According to ML-r2SCAN and r2SCAN+rVV10, AgInSe4Si in I-4 has a static permittivity of 9.6.

At the ML-r²SCAN level, a-Ta-Si-O-N (cation ratio Ta:Si = 64:36, N/(N+O) = 0.39) (remark: a learned potential made the glass) shows an estimated gap with tail states of 2.38 eV.

According to ML-r²SCAN, the (110) surface of Sr2UO5 in C2/c has a surface energy of 0.82 J/m2.

At the ML-r²SCAN level, AgAuS3 in P21/c shows a hole mass of 0.87 m_e.

At the ML-HSE06+SOC level, the AlSb/InSb0.125P0.875 heterojunction grown on GaAs(001) (remark: this method failed a lab check) shows a hole barrier from the first layer into the second of 0.60 eV.

At the ML model of the study of a defect (r2SCAN+rVV10, against HSE06's band edges) level, Sr on Cs's site in CsInBi2Sb2 in Pnma (remark: further charges may be stable) shows a defect's formation energy in mid-gap, under the growth that favours it of 0.76 eV.

According to ML-r²SCAN, Hf3Ni/a-ZrO2, with 2 O/nm² at the interface (remark: a learned potential made the glass) has a unrelaxed work of separation of 4.31 J/m².

At the ML-HSE06+SOC level, the Ga0.1875Al0.8125As/InP0.375As0.625 heterojunction grown on In0.625Al0.375As(001) (remark: this method failed a lab check) shows a hole barrier from the first layer into the second of -0.15 eV.

At the ML-HSE level, tungsten on the holmium site in Ho2O6W in P2/c (remark: further charges may be stable; 4f levels left out) shows a transition level above valence band (+1/0) of 3.83 eV.

At the ML-r2SCAN+U level, CuNi2O24P6Rh3 in R3 shows an estimated band gap of 0.00 eV.

At the ML-r2SCAN+rVV10 level, the cubic ZrO2(111)/Pd4S(110) interface, fit 3 (remark: this method failed a lab check) shows a work of separation of 1.42 J/m².

According to ML-r2SCAN+rVV10, MgV6SiGe3 in P-6m2 has an energy of formation of -0.37 eV/atom.